crystal & symmetry & functional & effective electron mass in the c direction [m_e] \\
\hline
monoclinic LiBeTiF7 & Cm & ML-r²SCAN+U & 21 \\
AuPO4 & I-4 & ML-DFT-r2SCAN & 5 \\
tetragonal beryllium difluoride (BeF2) & I4/mmm & ML-r²SCAN+rVV10 & 0.7 \\
tetragonal CaPdCl4 & I-4 & ML-r²SCAN+rVV10 & 2.0 \\